Estimates, from a fitted model

Each compound, then its ML-estimated enthalpy of formation from the elements [eV/atom]
Eu₂Al₃ | -0.41
Sc₂Ti₂ZnSe₈ | -1.41
LaPd₂ | -0.85
RbIBr₂ | -1.12
Cu₂SO₃ | -0.92
Cmc2₁ Cu₃Si₂ | -0.07
K2Gd2In2HgS8 | -1.41
Sr₄PtCl₃F₉ | -3.19
KPO | -1.51
TeI2 | -0.09
KIF₂ | -1.95
O3Cl2 | 0.01
P4/nmm Cl₀.₂Te₀.₈O₃ | -0.71
NdO4 | -1.97
SiB₄ | -0.05
Ca₂FeF₇ | -3.55
LiLuO₂ | -3.23
Na₄TiI₄O₁₈ | -1.04
Er₆Al₂₃ | -0.35
ZnSn₂F₆ | -2.40
Ni₁₆Se₇ | -0.24
P-3m1 GeF | -1.48
V₄O | -0.85
CaFe(GeO₃)₂ | -2.22
Li3TlSe3 | -0.93
NaBe2HoO3F2 | -3.41
CsSbCl₆ | -1.30
BaSeS4 | -0.88
NbNi₀.₈BCo₀.₂ | -0.58
P21/c K2FeO2 | -1.58
Sr₂SO₅ | -2.70
Na2BH5 | -0.30